ML-r2SCAN+rVV10 with HSE06 band edges gives a strontium substitutional on silver in tetragonal AgCd2InS4 [I-42m] (remark: further charges may be stable) a transition level above valence band (+1/0) of 1.72 eV.
ML-r2SCAN+rVV10 with HSE06 band edges predicts that a chlorine substitutional on oxygen in trigonal KLu2CuO4 [P-3m1] (remark: further charges may be stable) has a transition level above valence band (+1/0) of 3.02 eV.
ML-HSE06 predicts that a tin substitutional on phosphorus in cubic InP [F-43m] (remark: further charges may be stable) has a transition level above valence band (+1/0) of 0.23 eV.
ML-r2SCAN with HSE06 band edges gives a zirconium substitutional on yttrium in monoclinic YCuSe2 [C2/m] (remark: further charges may be stable) a transition level above valence band (+1/0) of 1.31 eV.
ML-r2SCAN with HSE06 band edges gives the vanadium vacancy in orthorhombic V2Pt3Se8 [Pbam] (remark: further charges may be stable) a transition level above valence band (+1/0) of 0.41 eV.
ML-DD-RSH-CAM predicts that a lutetium substitutional on lanthanum in rhombohedral Ca2LaNbO6 [R3] (remark: further charges may be stable) has a transition level above valence band (+1/0) of 1.64 eV.
ML-HSE06 gives interstitial H in Pb2ZrTiO6 [R3m] (remark: further charges may be stable) a transition level above valence band (+1/0) of 3.25 eV.
ML-DD-RSH-CAM gives a tin substitutional on indium in rhombohedral In6WO12 [R-3] (remark: further charges may be stable) a transition level above valence band (+1/0) of 4.55 eV.
ML-r2SCAN with HSE06 band edges predicts that Ca on Ba's site in BaCa(SnO3)2 [P21/m] (remark: further charges may be stable) has a transition level above valence band (+1/0) of 0.55 eV.
ML-HSE06 gives an oxygen substitutional on nitrogen in cubic YN [Fm-3m] (remark: further charges may be stable) a transition level above valence band (+1/0) of 1.07 eV.
ML-r2SCAN+rVV10 with HSE06 band edges gives an arsenic substitutional on selenium in tetragonal Ag2BeSnSe4 [I-4] (remark: further charges may be stable) a transition level above valence band (+1/0) of 0.07 eV.
ML-DD-RSH-CAM predicts that a silver substitutional on tin in tetragonal Zn2SnSiP4 [I-4] (remark: further charges may be stable) has a transition level above valence band (+1/0) of 0.26 eV.